crystal, space group, functional, predicted E_gap [eV]
Na2ZnAlF7, Imma, ML-HSE06, 7.34
Na2Ti14Ni3SbO34, "P-1, no. 2", ML-HSE06, 0.93